Surrogate-model predictions

ML-estimated r²SCAN+rVV10 gives TaO2(110) on top of Ru2B3(10-12) a work of separation W_sep of 2.53 J/m2.
ML-estimated r²SCAN+rVV10 predicts that P63/mmc NiSb(10-10) on Cmcm V2B3(111) has a work of separation W_sep of 1.72 J/m2.
ML-estimated r²SCAN+rVV10 predicts that Au(111) on top of NbIr3(110) has a work of separation W_sep of 3.45 J/m2.
ML-estimated r²SCAN+rVV10 gives body-centered cubic W(100) on top of BaSe(100) (remark: this method failed a lab check: work of separation) a work of separation W_sep of 1.34 J/m2.
ML-estimated r²SCAN+rVV10 gives PbTe(100) on top of CdCl2(0001) a work of separation W_sep of 0.22 J/m2.
ML-estimated r²SCAN+rVV10 gives MnS(100) on top of SrO(100) a work of separation W_sep of 1.21 J/m2.
ML-estimated r²SCAN+rVV10 predicts that LuPd(110) on top of Ni2Si(101) has a work of separation W_sep of 3.36 J/m2.
ML-estimated r²SCAN+rVV10 predicts that Pnma Nb2C(100) on Pnma CoB(001) has a work of separation W_sep of 5.48 J/m2.
ML-estimated r²SCAN+rVV10 predicts that YTaO4(010) on top of NaErS2(0001) has a work of separation W_sep of 0.37 J/m2.
ML-estimated r²SCAN+rVV10 gives Ba(110) bonded to CaF2(111) (remark: this method failed a lab check: a work of adhesion's change between two substrates) a work of separation W_sep of 0.41 J/m2.
ML-estimated r²SCAN+rVV10 gives Fm-3m CoSi2(111) on Pm-3m SrTiO3(100) (remark: this method failed a lab check: work of separation) a work of separation W_sep of 1.07 J/m2.
ML-estimated r²SCAN+rVV10 gives VTc(100) on top of SnO2(100) (remark: this method failed a lab check: work of separation) a work of separation W_sep of 3.92 J/m2.